Task: estimate the ML-r2SCAN result for Ag8Ba3HgMg4O32P8 [R3, No. 146].
Answer: B_0 94 GPa